In3Ir2MgCa2 (Cm)
functional: ML-r2SCAN
imaginary part of the dielectric constant due to interband transitions at 0.75 eV: 41.0

Sc4GeAsSe2 (P2/m)
functional: ML-r2SCAN
imaginary part of the dielectric constant due to interband transitions at 0.75 eV: 1.87

CuLa2IAs2O2 (P-4m2)
functional: ML-r2SCAN
imaginary part of the dielectric constant due to interband transitions at 0.75 eV: 5.08

Zn16PdY2 (R3m)
functional: ML-r2SCAN
imaginary part of the dielectric constant due to interband transitions at 0.75 eV: 75

TiTc2 (Pnma)
functional: ML-r2SCAN
imaginary part of the dielectric constant due to interband transitions at 0.75 eV: 64

TiNbInC (P-6m2)
functional: ML-r2SCAN
imaginary part of the dielectric constant due to interband transitions at 0.75 eV: 40.2

Ni2Sc5 (Ibam)
functional: ML-r2SCAN
imaginary part of the dielectric constant due to interband transitions at 0.75 eV: 30.7

OsPrPO (P4/nmm)
functional: ML-r2SCAN
imaginary part of the dielectric constant due to interband transitions at 0.75 eV: 2.33

Al4Mg3 (Immm)
functional: ML-r2SCAN
imaginary part of the dielectric constant due to interband transitions at 0.75 eV: 53

FeAgSr2 (P21/m)
functional: ML-r2SCAN
imaginary part of the dielectric constant due to interband transitions at 0.75 eV: 32.7

GaIr2Rh4Si (P-4m2)
functional: ML-r2SCAN
imaginary part of the dielectric constant due to interband transitions at 0.75 eV: 46.6

Zr5ZnI3 (P63/mcm)
functional: ML-r2SCAN
imaginary part of the dielectric constant due to interband transitions at 0.75 eV: 32.0

Co6Ag2Si (P-62m)
functional: ML-r2SCAN
imaginary part of the dielectric constant due to interband transitions at 0.75 eV: 58

Os21Nb3Ta (P31m)
functional: ML-r2SCAN
imaginary part of the dielectric constant due to interband transitions at 0.75 eV: 74

Al3In7 (C2/m)
functional: ML-r2SCAN
imaginary part of the dielectric constant due to interband transitions at 0.75 eV: 126

Rh8YGe4 (I4/mmm)
functional: ML-r2SCAN
imaginary part of the dielectric constant due to interband transitions at 0.75 eV: 55

Pt14RhCr (P4/mmm)
functional: ML-r2SCAN
imaginary part of the dielectric constant due to interband transitions at 0.75 eV: 77

Ni2CuMg3 (P2/m)
functional: ML-r2SCAN
imaginary part of the dielectric constant due to interband transitions at 0.75 eV: 39.7

PtAgRuSr (P4/nmm)
functional: ML-r2SCAN
imaginary part of the dielectric constant due to interband transitions at 0.75 eV: 27.8

In7VTi3Ta3 (Imm2)
functional: ML-r2SCAN
imaginary part of the dielectric constant due to interband transitions at 0.75 eV: 39.4

Y3PdCr3Mg2 (P-62m)
functional: ML-r2SCAN
imaginary part of the dielectric constant due to interband transitions at 0.75 eV: 40.3

Sn3Zn4Mg8Sr3Ba2Ge7 (F-43m)
functional: ML-r2SCAN
imaginary part of the dielectric constant due to interband transitions at 0.75 eV: 10.6

La4Ag5Cu2 (C2/m)
functional: ML-r2SCAN
imaginary part of the dielectric constant due to interband transitions at 0.75 eV: 56

OsFeMn2 (F-43m)
functional: ML-r2SCAN
imaginary part of the dielectric constant due to interband transitions at 0.75 eV: 56